Estimated by a model fitted to DFT

crystal & functional & remark & work of separation [J/m^2] \\
\hline
film of Fm-3m NdTe(100) on P4/mmm FePt(001) & ML-estimated r2SCAN+rVV10 & - & 2.45 \\
film of Immm Na₂PtO₂(010) on F-43m CdTe(100) & ML-estimated r2SCAN+rVV10 & - & 0.69 \\
film of Pnma PdSi(101) on Pmmn Cu₃Al(021) & ML-estimated r2SCAN+rVV10 & - & 2.88 \\
film of P-6m2 WC(11-20) on P6/mmm TaB₂(10-12) & ML-estimated r2SCAN+rVV10 & - & 3.84 \\
film of R-3m Sr₂NBr(0001) on Fm-3m RbF(100) & ML-estimated r2SCAN+rVV10 & - & 0.15 \\
film of F-43m GaAs(110) on I4₁/a SrAu₂O₄(110) & ML-estimated r2SCAN+rVV10 & - & 1.84 \\
film of P4/mbm Nb₃B₂(111) on Pnma PtGe(101) & ML-estimated r2SCAN+rVV10 & - & 3.81 \\
film of P6/mmm YSi₂(11-20) on F-43m ZnSe(111)A & ML-estimated r2SCAN+rVV10 & this method failed a lab check: work of separation & 0.92 \\
film of Immm V₃B₄(110) on Fd-3m LiGa(100) & ML-estimated r2SCAN+rVV10 & - & 2.75 \\
film of Pm-3m FeNi₃(100) on P-3m1 SrMg₂N₂(10-11) & ML-estimated r2SCAN+rVV10 & this method failed a lab check: work of separation & 1.21 \\
film of Pnma PtSi(011) on P4/mmm TiAl(001) & ML-estimated r2SCAN+rVV10 & - & 3.86 \\
film of Fm-3m YP(100) on I4₁/a BaWO₄(001) & ML-estimated r2SCAN+rVV10 & this method failed a lab check: work of separation & 1.02 \\
film of P-3m1 Sc₂C(01-11) on R-3m PtTe(0001) & ML-estimated r2SCAN+rVV10 & - & 1.48 \\
film of P6₃/mmc Be(0001) on Pnma Ir₃Si₄(100) & ML-estimated r2SCAN+rVV10 & - & 2.8 \\
Ga(010) on a Li₃PO₄(110) substrate & ML-estimated r2SCAN+rVV10 & this method failed a lab check: a work of adhesion's change between two substrates & 0.36 \\
film of F-43m InAs(110) on F-43m ScPdSb(100) & ML-estimated r2SCAN+rVV10 & - & 1.11 \\
film of F-43m BAs(111)B on P-3m1 AgScSe₂(0001) & ML-estimated r2SCAN+rVV10 & - & 1.01 \\
film of P2₁/m Pt₆Si₅(001) on I4/mcm Hf₂Ge(211) & ML-estimated r2SCAN+rVV10 & - & 3.52 \\
Bi(0001) on a BaO-terminated BaZrO₃(001) substrate & ML-estimated r2SCAN+rVV10 & this method failed a lab check: a work of adhesion's change between two substrates & 0.38 \\
film of P6/mmm SrAg₅(0001) on P-3m1 Ge₂Sb₂Te₅(0001) & ML-estimated r2SCAN+rVV10 & this method failed a lab check: work of separation & 0.98 \\
film of Fm-3m NiSi₂(111) on Pm-3m FeRh(110) & ML-estimated r2SCAN+rVV10 & - & 3.2 \\
film of Im-3m Na(111) on P6₃/mmc Mg(0001) & ML-estimated r2SCAN+rVV10 & - & 0.69 \\
film of R3m NiS(11-20) on I-42d CuBS₂(101) & ML-estimated r2SCAN+rVV10 & this method failed a lab check: work of separation & 0.98 \\
film of C2/m NbTe₂(10-1) on P2₁/c MoO₂(10-1) & ML-estimated r2SCAN+rVV10 & - & 0.37 \\
film of P6/mmm FeSn(0001) on P2₁/m Pt₆Si₅(001) & ML-estimated r2SCAN+rVV10 & - & 3.13 \\
film of P6₃/mmc NbSe₂(0001) on P6/mmm YGa₂(0001) & ML-estimated r2SCAN+rVV10 & - & 2.73 \\
film of P-3m1 Ta₂C(10-10) on P-31m CaSb₂O₆(11-20) & ML-estimated r2SCAN+rVV10 & this method failed a lab check: work of separation & 5.2 \\
film of Pm-3m Pd₃Sn(100) on F-43m BP(100) & ML-estimated r2SCAN+rVV10 & this method failed a lab check: work of separation & 3.73 \\
film of P6₃/mmc Zr(0001) on P2₁2₁2₁ BaSiO₃(001) & ML-estimated r2SCAN+rVV10 & this method failed a lab check: work of separation & 1.31 \\
film of P4/mmm TaRu(110) on P6₃/mmc AgCoO₂(0001) & ML-estimated r2SCAN+rVV10 & this method failed a lab check: work of separation & 2.73 \\
film of P-3m1 HfTe₂(0001) on Pm-3m Sc₃InN(111) & ML-estimated r2SCAN+rVV10 & - & 1.1 \\
film of F-43m CdTe(110) on Fm-3m CrN(100) & ML-estimated r2SCAN+rVV10 & - & 0.54 \\